Estimates for ideal, clean interfaces

Task: estimate the ML-estimated r²SCAN+rVV10 result for hexagonal Y5Si3(0001) deposited on tetragonal In(101).
Answer: work of separation 2.12 J/m²

Task: estimate the ML-estimated r²SCAN+rVV10 result for cubic TaN(100) deposited on cubic ZrRu(111).
Answer: work of separation 3.37 J/m²

Q: What does ML-estimated r²SCAN+rVV10 give for tetragonal Mo2B(001) deposited on orthorhombic NiB(111)?
A: The work of separation is 5.07 J/m².

Task: estimate the ML-estimated r²SCAN+rVV10 result for rhombohedral HgIn(10-14) deposited on cubic CaSe(100) (remark: this method failed a lab check: work of separation).
Answer: work of separation 0.53 J/m²

Q: What does ML-estimated r²SCAN+rVV10 give for Im-3m K(100) on Pm-3m AuZn(110)?
A: The work of separation is 1.08 J/m².

Task: estimate the ML-estimated r²SCAN+rVV10 result for rhombohedral Sb(0001) deposited on tetragonal PdHg(111).
Answer: work of separation 1.28 J/m²

Task: estimate the ML-estimated r²SCAN+rVV10 result for cubic Ni(100) deposited on cubic Al(110).
Answer: work of separation 4.12 J/m²

Task: estimate the ML-estimated r²SCAN+rVV10 result for orthorhombic ZrSi2(010) deposited on orthorhombic PtSi(100).
Answer: work of separation 3.68 J/m²